Machine-learning estimates, not calculations

Task: estimate the estimated r2SCAN+rVV10 result for the cubic calcium(110)/hexagonal ruthenium(10-10) interface.
Answer: work of separation 2.83 J/m²

Task: estimate the estimated r2SCAN+rVV10 result for Pm-3m PrHg(100) on Pnnm RuSb2(010) (remark: this method failed a lab check: work of separation).
Answer: work of separation 2.42 J/m²